Fe₂CaO₄(010) surface (space group No. 63), from the bulk band edges by ML-r2SCAN+U → ionisation energy 5.79 eV
InSbSiSe₅(011) surface (space group No. 7), from the bulk band edges by ML-r2SCAN+rVV10 → ionisation energy 5.80 eV
ReSeS(010) surface (space group No. 15), from the bulk band edges by ML-HSE06 → ionisation energy 5.56 eV
Ga₄SiO₄(110) surface (space group No. 36), from the bulk band edges by ML-r2SCAN → ionisation energy 5.27 eV
BaOF6 (space group R-3), (10-14) surface, from the bulk band edges by ML-HSE06 → ionisation energy 9.38 eV
Cu₄P₃Se₄(101) surface (space group No. 2), from the bulk band edges by ML-r2SCAN → ionisation energy 5.07 eV
ordered Mg₀.₅Zn₀.₅Te₀.₇₅Se₀.₂₅(11-1) surface (space group No. 5), from the bulk band edges by ML-r2SCAN+rVV10 → ionisation energy 5.84 eV
inverse spinel Al₂NiO₄(100) surface (space group No. 91), from the bulk band edges by ML-r2SCAN+U → ionisation energy 6.32 eV
FeSr₂N₂(10-1) surface (space group No. 12), from the bulk band edges by ML-HSE06 → ionisation energy 2.95 eV
AuGa₃O₆(10-1) surface (space group No. 10), from the bulk band edges by ML-HSE06 → ionisation energy 8.12 eV
Bi₂Mg₃(0001) surface (space group No. 164), from the bulk band edges by ML-r2SCAN+rVV10 → ionisation energy 3.67 eV
MoReGa₂ClO₉(1-11) surface (space group No. 2), from the bulk band edges by ML-HSE06 → ionisation energy 8.94 eV
AlNiPrCaO₆(01-12) surface (space group No. 146), from the bulk band edges by ML-r2SCAN (remark: 4f levels left out) → ionisation energy 5.83 eV
TiNiLiO₄(001) surface (space group No. 74), from the bulk band edges by ML-HSE06 → ionisation energy 7.30 eV
WO₇N₂(101) surface (space group No. 4), from the bulk band edges by ML-HSE06 → ionisation energy 9.23 eV
CaAu₂Si₂O₆(2-1-13) surface (space group No. 148), from the bulk band edges by ML-r2SCAN → ionisation energy 5.58 eV
Cs₅BrF₄(10-1) surface (space group No. 12), from the bulk band edges by ML-r2SCAN+rVV10 → ionisation energy 5.06 eV
PdHgHfSeO₈(10-10) surface (space group No. 163), from the bulk band edges by ML-r2SCAN → ionisation energy 7.39 eV
BaPdF6 (space group R-3m), (10-10) surface, from the bulk band edges by ML-HSE06 → ionisation energy 10.28 eV
LaYGa2O6 (space group I41/a), (112) surface, from the bulk band edges by ML-HSE06 → ionisation energy 7.47 eV
GdOCl(0001) surface (space group No. 166), from the bulk band edges by ML-HSE06 → ionisation energy 8.39 eV
Sr2MnWO6 (space group Fm-3m), (110) surface, from the bulk band edges by ML-r2SCAN+U → ionisation energy 5.24 eV
ordered Mg₀.₂Cd₀.₈S(110) surface (space group No. 119), from the bulk band edges by ML-r2SCAN+rVV10 → ionisation energy 6.42 eV
Cu2Mg7S8 (space group P-3m1), (0001) surface, from the bulk band edges by ML-r2SCAN → ionisation energy 4.93 eV
KTl3Cu8I4Br2Cl6 (space group P21/m), (100) surface, from the bulk band edges by ML-r2SCAN+rVV10 → ionisation energy 4.92 eV
Sr2ErNbO6 (space group P21/c), (10-1) surface, from the bulk band edges by ML-r2SCAN (remark: 4f levels left out) → ionisation energy 6.26 eV
Cd2V2O7 (space group P-1), (011) surface, from the bulk band edges by ML-HSE06 → ionisation energy 8.24 eV
C₁₄H₁₈ClNO₃(10-13) surface (space group No. 147), from the bulk band edges by ML-HSE06 → ionisation energy 6.21 eV
Be₉C₃N₂(114) surface (space group No. 71), from the bulk band edges by ML-r2SCAN → ionisation energy 3.96 eV
wadeite-type HfK₂Si₃O₉(11-20) surface, from the bulk band edges by ML-r2SCAN+U → ionisation energy 7.32 eV
B₂O₃(21-30) surface (space group No. 174), from the bulk band edges by ML-HSE06 → ionisation energy 9.32 eV
Sr3LiCeSb12S4O36 (space group C2/c), (010) surface, from the bulk band edges by ML-r2SCAN → ionisation energy 4.24 eV